Machine-learning estimates, not calculations

Formula & Symmetry & Case & Method & Remark & Result \\
\hline
wurtzite AlN & - & one Li atom in place of a host Al atom paired with the Co interstitial at nearest-neighbour distance & ML-HSE06 & - & binding energy when E_F lies at the conduction band's bottom 0.67 eV \\
ferroelectric orthorhombic HfO$_{2}$ & - & complex of an interstitial F atom and an interstitial vanadium atom & ML-predicted DFT-HSE06 & - & pair binding energy (positive means attraction) for neutral defects 3.4 eV \\
4H-SiC & P63mc & interstitial Co in the first coordination shell of a single Ga atom replacing C & ML-predicted HSE06 & shallow levels aren't counted & charge transition level (0/-1) below the conduction band minimum 0.07 eV \\
rhombohedral LaAlO3 & - & substitutional Re on the Al site as a nearest neighbour of Cd on the Al sublattice & estimated HSE06 & - & binding energy with the Fermi level at the valence band's top -0.43 eV \\
zinc-blende GaP & - & Ag on Ga's site next to S on P's site & ML-predicted HSE06 & - & neutral complex dissociation energy 2.76 eV \\
β-Si3N4 & - & Al substituting for Si immediately neighbouring In at a site normally held by Si & ML-HSE06 & - & binding energy associated with Al_Si(0) + In_Si(0) → Al_Si–In_Si(0) 0.37 eV \\
crystalline InGaZnO4, with Ga and Zn ordered in rows & - & single Fe atom replacing Ga next to one Nb atom in place of a host Zn atom & surrogate HSE06 & shallow levels aren't counted & transition level for +2/+1 relative to the VBM 2.54 eV \\
ZrO2 & P21/c & I_O with a neighbouring V_O with charge +1, monoclinic & ML-predicted HSE06 & - & diffusion barrier 2.91 eV \\
Si & Fd-3m & vanadium migration by the interstitial mechanism, diamond-cubic, charge -1 & ML-predicted r2SCAN meta-GGA & - & migration barrier 1.44 eV \\
cubic BAs & F-43m & first-neighbour pair formed by Ga substituting for B and one Zn atom in place of a host B atom & surrogate HSE06 & - & stabilization energy of the pair in Ga_B(0) + Zn_B(+1) → Ga_B–Zn_B(+1) 0.02 eV \\
AsGa & - & pair made of a substitutional copper impurity at the gallium site and a vanadium interstitial defect & ML-estimated HSE06 & - & binding energy (positive if they attract) (Fermi level at mid-gap) 1.25 eV \\
C-type Sc2O3 & - & complex of Ga replacing a Sc atom and Na in place of one Sc atom & surrogate HSE06 & shallow levels aren't counted & transition level above valence band (-1/-2) 1.3 eV \\
wurtzite BeO & - & carbon at an oxygen site next to a potassium atom at an interstitial site & ML-predicted HSE06 & - & binding energy for all-neutral constituents 6.32 eV \\
α-Al2O3 & R-3c & first-neighbour pair formed by a single Ti atom replacing Al and Li substituting for Al & ML-predicted HSE06 & shallow levels aren't counted & transition level above valence band (+1/0) 0.82 eV \\
fluorite CaF2 & - & calcium vacancy beside a Sr_Ca substitution & estimated HSE06 & shallow levels aren't counted & ε(-1/-2) referenced to the valence band edge 2.04 eV \\
diamond-cubic Ge & Fd-3m & nearest-neighbour pair of Be on the Ge sublattice and a single Si atom replacing Ge & ML-HSE06 & - & binding energy, neutral complex from neutral partners -0.11 eV \\